None of the values below was calculated or measured; each is a machine-learned estimate of what the named method would yield. Some random noise has been added.

Entry for Ru(0001) on B-ended ScB2(11-21) (aluminium diboride structure) with Cl at 1/3 monolayer coverage where the two meet (remark: not checked against measurements): ML-r2SCAN relaxed adhesion energy (work per area to split the interface, minimized over which surface keeps the impurity) = about 0.6 J/m².
Within the ML-r2SCAN approximation, the film-substrate work of separation (including relaxation, with the impurity remaining on the surface where it is more stable) for the interface between Cd(0001) and TiO2-ended cubic perovskite-type BaTiO3(001) containing O impurities at 1.4e15 cm⁻² (remark: not checked against measurements) takes the value 0.2 J/m².
We report the ML-r2SCAN+rVV10 relaxed film-substrate work of separation for a film of Ag(111) on tugarinovite-type MoO2(010) with 7.4e14 atoms/cm² of Cl at the interface (remark: this method has passed no lab check, and failed one on pairs that react) as 0.4 J/m².
For the Al(001)/molybdenum disilicide-type MoSi2(001) interface after the addition of Si at a dose of 1.3e15 cm^-2 (remark: this method has passed no lab check, and failed one on pairs that react), the relaxed separation energy per unit area at the ML-r2SCAN+rVV10 level of theory is 1.84 J/m2.
At the ML-r2SCAN level, the relaxed work of separation (impurity left on the energetically preferred surface) for MoO2(010) (tugarinovite structure) coated with Sb(0001), with 1.1e15 O atoms per square centimetre at the boundary (remark: not checked against measurements) is 0.0 J/m2.
In this work, the relaxed film-substrate work of separation for NiAl(110) on B-ended ZrB2(0001) (aluminium diboride structure) with an amount of Al equivalent to 0.44 ML trapped beneath the film (remark: this method has passed no lab check, and failed one on pairs that react) at the ML-r2SCAN+rVV10 level is about 3.3 J/m2.
This section concerns scheelite-type HfGeO4(001) coated with Sn(100), with 12.8 O atoms per square nanometre at the boundary (remark: not checked against measurements), whose relaxed work of separation in ML-r2SCAN is 0.6 J/m2.
What does ML-r2SCAN give for the relaxed separation work of a film of Na(110) on CrB-type TaB(111) with 2.5e14 H atoms per square centimetre at the interface (remark: not checked against measurements)? about 1.4 J/m2.
In the case of the Cu3Au(111)-on-ZrO2(101) (tetragonal zirconia structure) interface carrying 4.4 Cl atoms per square nanometre (remark: this method failed a lab check: a work of adhesion's change between two substrates), the work of separation from ML-r2SCAN+rVV10 is 0.34 J/m2.
For the Au(111)/FeSi-type CoSi(110) junction incorporating Ti at a dose of 2.5e14 cm^-2 (remark: this method has passed no lab check, and failed one on pairs that react), ML-r2SCAN+rVV10 gives the interfacial work of separation as 2.5 J/m2.
Evaluating the work of separation (relaxed separated slabs minus the joined interface, per unit area, with the impurity on its preferred side) for Mo(110) deposited over a sheet density of 7.8e14 N atoms per cm² on TaN-ended Ta2N(11-21) (ε-Fe2N structure) (remark: not checked against measurements) with ML-r2SCAN gives 3.53 J/m2.
